However they are worded, all statements below give machine-learned estimates of the named method's results, not calculations or measurements. Some random noise has been added.

The surrogate r²SCAN value of the interfacial segregation energy (energy at the preferred interface site, taking the semiconductor interior as zero) for one iron atom in an interstitial position at the buried interface of gadolinium monosilicide-covered SiGe(100) (remark: an idealized interface) is about -3.4 eV.
Result for a vacancy of O next to Sb on Sc's site in cubic Sc2O3 (Ia-3), surrogate HSE06 level, binding energy (positive if they attract) (between neutral defects): 1.6 eV.
This section concerns the Cu_{i}–Zr_{i} center in cubic calcium fluoride, whose complex binding energy (energy released on pairing) for neutral defects in surrogate HSE06 is -0.36 eV.
At the surrogate HSE06 level, the binding energy (> 0 is attractive) for neutral defects for a pair made of a Cr interstitial defect and a Na interstitial defect in rutile GeO2 (P42/mnm, #136) is about 0.9 eV.
Within the surrogate r2SCAN+rVV10 approximation, the relaxed interfacial work of separation for the silver(001)/ruthenium diboride (110) interface after the addition of nitrogen at 7.6 atoms per nm² (remark: this method has passed no lab check, and failed one on pairs that react) takes the value 1.9 J m⁻².
The Eb for neutral defects (positive if bound) for Al on Ge's site next to interstitial vanadium in diamond-cubic Ge (Fd-3m), according to surrogate HSE06, is 1.45 eV.
At the surrogate HSE06 level, the binding energy for neutral pair from neutral constituents (energy released on pairing) for the Cl–Mo complex (Cl(O)–Mo(Al)) in θ-Al2O3 (C2/m, No. 12) is 0.5 eV.
The surrogate r2SCAN+rVV10 data give the relaxed work of adhesion for the niobium(110)/niobium monoboride (111) junction incorporating zirconium at 2.4 atoms per nm² (remark: this method has passed no lab check, and failed one on pairs that react) as 3.4 J m⁻².
For reference, the surrogate HSE06 binding energy for neutral pair from neutral constituents (positive if bound) for the Ge_In–Sb_In pair in CuAu-type In0.5Ga0.5As (ordered mixed crystal) is 0.52 eV.
For reference, the surrogate r2SCAN+rVV10 work of separation (relaxed separated slabs minus the joined interface, per unit area, with the impurity on its preferred side) for bismuth(0001) bonded to vanadium carbide (001) with zirconium at a dose of 1.9e14 cm^-2 in between (remark: this method has passed no lab check, and failed one on pairs that react) is 1.1 J m⁻².
Note on a beryllium–platinum defect pair (Be_{Sr}–Pt_{Sr}) in antiferrodistortive strontium titanate: binding energy Eb (energy released on pairing) for neutral pair from neutral constituents with surrogate HSE06 is 0.2 eV.
